Source of all values: a machine-learned model estimating the named method's output, not calculations or measurements. Some random noise has been added.

The short answer is that the ML-predicted DFT-HSE06 binding energy of the complex (neutral defects, energy released on pairing) for bismuth on the sulfur site complexed with an interstitial copper atom in cubic ZnS is about 2.6 eV.
Property: E_b (neutral pair from neutral constituents, > 0 is attractive); system: Mn on Zn's site next to interstitial F in InGaZnO4 (P2/m, an ordered alloy); ML-predicted DFT-HSE06 value: about 3.92 eV.
For reference, the ML-predicted DFT-HSE06 Eb (neutral defects, > 0 is attractive) for the Na–Zn complex (Na_i–Zn_i) in cubic indium oxide is about 0.2 eV.
What does ML-predicted DFT-HSE06 give for the association energy for neutral pair from neutral constituents (positive means attraction) of a missing Te atom paired with Te-site Se in zinc-blende CdTe? 0.5 eV.
For the (Cu(Ti)–F(O)) defect complex in antiferrodistortive strontium titanium trioxide, the ML-predicted DFT-HSE06 binding energy of the complex for neutral defects (positive = bound) is 3.3 eV.
If you need the association energy for neutral pair from neutral constituents (energy released on pairing) for Taᵢ-Se_O in rutile tin dioxide (P4₂/mnm, tetragonal), ML-predicted DFT-HSE06 gives 0.13 eV.
Q: What is the ML-predicted DFT-HSE06 pairing energy (positive = bound) for neutral pair from neutral constituents for Te incorporated on the Sb sublattice neighboring a Na interstitial defect in zinc-blende GaSb? A: 0.26 eV.
At the ML-predicted DFT-HSE06 level, the pairing energy (isolated defects minus complex) for neutral pair from neutral constituents for Ru_Zr–Ti_i in monoclinic zirconium dioxide (P2_1/c) is 6.0 eV.
When a complex of the gold interstitial and hydrogen on the oxygen site in baddeleyite (ZrO₂) is treated with ML-predicted DFT-HSE06, the pairing energy for neutral pair from neutral constituents (positive = bound) is 1.5 eV.
The ML-predicted DFT-HSE06 result for the binding energy (positive if they attract) (between neutral defects) of interstitial cobalt paired with interstitial chlorine in cubic ZnS is 2.9 eV.
Note on nickel substituting for zirconium neighboring an interstitial tantalum atom (Ni_Zr–Ta_i) in baddeleyite (ZrO2): pair binding energy for neutral pair from neutral constituents (energy released on pairing) with ML-predicted DFT-HSE06 is 8.2 eV.
We report the ML-predicted DFT-HSE06 binding energy of the complex (isolated defects minus complex) for neutral defects for a C(W)-Na(W) pair in 2H-tungsten disulphide as about 1.2 eV.
We report the ML-predicted DFT-HSE06 binding energy (positive if they attract) (between neutral defects) for a Ta–Mo defect pair (Ta_La–Mo_Al) in rhombohedral lanthanum aluminate as 0.9 eV.
For the Ru_Zn–Zr_Zn complex in zinc-blende ZnS (F-43m), we find the ML-predicted DFT-HSE06 binding energy (positive if they attract) (between neutral defects) to be about 1.9 eV.
The entry for Sb on Se's site next to Si on Se's site in zinc-blende ZnSe (F-43m) records the ML-predicted DFT-HSE06 binding energy Eb (isolated defects minus complex) for neutral pair from neutral constituents as 1.0 eV.
The table lists the ML-predicted DFT-HSE06 E_bind (neutral defects, > 0 is attractive) for a rhenium–hafnium defect pair (ReGa–HfGa) in gallium(III) arsenide as about 0.7 eV.
With ML-predicted DFT-HSE06, the E_b (positive means attraction) for neutral defects for a vacancy–Zr defect pair (V_O–Zr_i) in cubic scandium oxide is 1.3 eV.
